# Output of a DFT surrogate for known or invented materials (not first-principles results)

At the ML-r2SCAN+rVV10 with HSE06 band edges level, a BaS(100) [Fm$\bar{3}$m]/CuGaS$_2$(101) [I$\bar{4}$2d] heterostructure shows a valence offset (film less substrate) of -0.49 eV.
According to ML-r2SCAN+rVV10, amorphous Zr$_{41}$Se$_{34}$S$_{25}$ (at.%) (remark: a learned potential made the glass) has a Young's modulus of 71 GPa.
According to ML-DFT-r2SCAN, the Si(111)/Hf$_5$Ga$_3$ interface has an interface energy of 0.21 J/m².
According to ML-r2SCAN with hybrid band edges, amorphous Dy1O1.29N0.14 on GaN (remark: a learned potential made the glass; this method failed a lab check; 4f levels left out) has an electron barrier of 1.20 eV.